| Formula | Method | Remark | Young's modulus E [GPa] |
|---|---|---|---|
| amorphous SiO2-K2O-B2O3-Al2O3 (19.5 mol% K2O, 3.1 mol% B2O3 and 3.1 mol% Al2O3, balance SiO2) | ML-r2SCAN+rVV10 | a learned potential made the glass | 38.2 |
| amorphous Al0.57Si0.43OxNy (N/(N+O) = 0.39) | ML-r2SCAN+rVV10 | a learned potential made the glass | 172 |
| amorphous B42Mo14Ni44 | ML-r2SCAN meta-GGA | a learned potential made the glass; the modulus is about 15% above a fully relaxed glass's | 200 |
| amorphous Si60Al40 oxynitride with 50% N | ML-r2SCAN+rVV10 | a learned potential made the glass | 179 |